Approximate values from a learned model (not simulated directly).

ML-r2SCAN run on C15 GdMg2(110) finished: mean of the two principal surface stresses (tension positive) = 0.3 N/m
ML-r2SCAN run on Cu3V (space group Pm-3m), (110) surface finished: mean of the two principal surface stresses (tension positive) = 1.6 N/m
ML-r²SCAN+U run on škáchaite (CaCo(CO3)2), (10-14) slab finished: mean of the two principal surface stresses (tension positive) = 1.3 N/m
ML-r²SCAN+rVV10 run on CdAs2(100) (space group I4_122, No. 98) finished: mean of the two principal surface stresses (tension positive) = 0.0 N/m
ML-r2SCAN run on La5In3(10-10) (space group P6_3/mcm, No. 193) finished: mean of the two principal surface stresses (tension positive) = 0.4 N/m
ML-r2SCAN run on BaMg7Zn4O12(11-21) (space group P3m1, No. 156) finished: mean of the two principal surface stresses (tension positive) = 1.3 N/m
ML-r2SCAN run on ScWGa(101) (space group P4/nmm, No. 129) finished: mean of the two principal surface stresses (tension positive) = 1.6 N/m
ML-r²SCAN+U run on Sr2Co3O8(100) (space group C2/m, No. 12) finished: mean of the two principal surface stresses (tension positive) = -0.1 N/m